Within ML-DFT (r2SCAN), MgZn6Ge2Pt4 (C2/m) is found to have a plasma frequency of 4.81 eV. Co6Ir4Rh5 (R3m) was studied in ML-r²SCAN, from the Fermi surface, where its mean plasma frequency equals 4.63 eV. Within ML-DFT (r2SCAN), Ti36SbTe35 (P-6m2) is found to have a plasma frequency of 1.35 eV. Within ML-DFT (r2SCAN), Sr3Ni2Sb7 (Cmmm) is found to have a plasma frequency of 3.79 eV. Zr2Mo3Sb (P6_3/mmc) was studied in ML-DFT (r2SCAN), where its plasma frequency equals 3.60 eV. Sc4Mo2C3S3 (C2/c) was studied in ML-DFT (r2SCAN), where its plasma frequency equals 1.02 eV. Within ML-DFT (r2SCAN), Ca2PtIn3 (Cm) is found to have a plasma frequency of 3.93 eV. Mo2IrPd (Pmm2) was studied in ML-DFT (r2SCAN), where its plasma frequency equals 5.84 eV. La2NiRu4Pt12 (R-3m) was studied in ML-DFT (r2SCAN), where its plasma frequency equals 3.00 eV. Ni2CoGa (C2/m) was studied in ML-DFT (r2SCAN), where its plasma frequency equals 5.16 eV. Within ML-DFT (r2SCAN), Mg3Sc2In3Te2 (Fmm2) is found to have a plasma frequency of 3.48 eV. Th2Hf2Ge (Cmcm) was studied in ML-DFT (r2SCAN), where its plasma frequency equals 2.96 eV. Sn8Te4Ir3Rh (P1) was studied in ML-DFT (r2SCAN), where its plasma frequency equals 1.61 eV. Bi4Sb3S (Pm) was studied in ML-r²SCAN+rVV10, where its plasma frequency equals 4.22 eV. Zr4Co3Ni (Im-3m) was studied in ML-DFT (r2SCAN), where its plasma frequency equals 4.25 eV. Pd2Pt9Cu (P4/mmm) was studied in ML-DFT (r2SCAN), where its plasma frequency equals 5.71 eV. Within ML-DFT (r2SCAN), Y3Fe8Co (R-3m) is found to have a plasma frequency of 2.97 eV. FeAl4Sb5 (P4/mmm) was studied in ML-DFT (r2SCAN), where its plasma frequency equals 2.91 eV. Within ML-DFT (r2SCAN), Ca2Si3S (P-3m1) is found to have a plasma frequency of 1.53 eV. Within ML-r²SCAN+U, Ag2RhF6 (P4_2/mnm) is found to have a plasma frequency of 0.79 eV. Within ML-DFT (r2SCAN), Ti6Nb6AgC8S8 (R-3m) is found to have a plasma frequency of 3.01 eV. Y10Zr7TiIr2 (P3) was studied in ML-DFT (r2SCAN), where its plasma frequency equals 1.62 eV. Mg4Cu3 (P6/mmm) was studied in ML-DFT (r2SCAN), where its plasma frequency equals 6.24 eV. Mg3ZnGaSe6S2 (R-3m) was studied in ML-DFT (r2SCAN), where its plasma frequency equals 2.38 eV.